Estimated by a model fitted to DFT

ML-estimated HSE run on α-aluminium oxide (R3̄c, #167), complex formed by a tin atom occupying an aluminum lattice site and an yttrium atom occupying an aluminum lattice site finished: association energy for (Sn_Al–Y_Al)³⁻ formed from Sn_Al⁻ + Y_Al⁰ + 2 e⁻ (> 0 is attractive) = 0.38 eV